To the reader: each result here is what a machine-learned model estimates the named functional would give, not a calculation or measurement. Some random noise has been added.

The table lists the ML-estimated HSE06 neutral-pair binding energy (positive when the pair is more stable than its separate neutral parts) for a complex of Y at a site normally held by Zn and the Cu interstitial at nearest-neighbour separation in ZnO as 0.5 eV.
According to ML-estimated HSE06, the pair stabilization energy (energy saved by combining two neutral defects into a neutral complex) for the first-neighbour pair formed by an interstitial F atom and an extra F atom between lattice sites in zinc-blende GaSb equals 0.78 eV.
Using ML-estimated HSE06, we find that the defect binding energy (pair and separate parts all uncharged, positive means bound) for one Ta atom adsorbed on the sheet and one Zn atom in place of a host Mo atom on neighbouring sites in monolayer MoSe2 is 3.1 eV.
Q: What is the ML-estimated r2SCAN+rVV10 interfacial work of separation (both surfaces relaxed, impurity retained by the one that binds it more strongly) for a film of TiN(001) on TiB(210) (FeB structure) with 6.4 atoms of Cl per square nanometre at the interface (remark: this method has passed no lab check, and failed one on pairs that react)? A: 0.77 J/m2.
The ML-estimated HSE06 pair binding strength (energy by which the neutral pair lies below its separate neutral constituents) for Si (Fd-3m) with the Cd-on-Si substitution sitting right next to a single Sc interstitial is 2.4 eV.
When Sn at a site normally held by Si at the buried interface of amorphous Ti0.8B0.2O1.63N0.18-covered SiGe(001) (remark: an idealized interface; a learned potential made the glass) is treated with ML-estimated r2SCAN, the segregation energy per atom (most stable interface position minus a position inside the semiconductor) is -0.1 eV.
When the interface between CuPd(110) and HfO2(101) (tetragonal zirconia structure) containing 4.5e14 atoms/cm² of B (remark: not checked against measurements) is treated with ML-estimated r2SCAN, the work of separation (relaxed separated slabs minus the joined interface, per unit area, with the impurity on its preferred side) is 0.81 J/m2.
Based on ML-estimated HSE06, the binding energy (drop in energy from two distant neutral defects to one neutral pair) for the nearest-neighbour configuration of substitutional Ti on the La site and interstitial vanadium in hexagonal La2O3 is estimated at 1.9 eV.
According to ML-estimated HSE06, the pairing energy (isolated neutral defects minus neutral pair, positive if bound) for a defect pair in orthorhombic Si2N2O with a single S interstitial next to the Ta_i defect equals about 4.8 eV.
